# Predictions of a model fitted to DFT for possibly hypothetical materials (not simulated directly)

BaIn2Pd5 in P2/m, #10 by ML-r²SCAN -> plasma frequency ω_p 3.8 eV